Machine-learning estimates, not calculations

β-Si3N4 (P63/m), one Zr atom in place of a host Si atom and one Hf atom in place of a host Si atom on neighbouring sites by ML-estimated HSE06 (remark: shallow levels aren't counted) → -1/-2 level, VBM-referenced 4.74 eV
monoclinic HfO2 (P21/c), nearest-neighbor pair of an extra, interstitial potassium atom and indium at a hafnium site by ML-HSE06 (remark: shallow levels aren't counted) → position of the +1/0 level above the VBM 0.36 eV